Surrogate-model predictions

[ML-estimated DFT-HSE06] HfZrO4 (Pc), Ge on Zr's site next to interstitial C, an ordered alloy (remark: shallow levels aren't counted): (4+/2+) level relative to the valence band maximum = 2.83 eV
[ML-estimated DFT-HSE06] wurtzite GaN, interstitial vanadium adjacent to a chlorine-for-nitrogen substitution (remark: shallow levels aren't counted): (2+/1+) level relative to the valence band maximum = 2.7 eV
[ML-DFT-HSE06] α-quartz SiO₂, beryllium–boron defect pair (Be_Si–B_Si) (remark: shallow levels aren't counted): (1−/2−) level relative to the valence band maximum = 3.55 eV
[ML-DFT-HSE06] 3C-SiC (F-43m), Zn on C's site next to interstitial Cl (remark: shallow levels aren't counted): (0/1−) level relative to the valence band maximum = 1.23 eV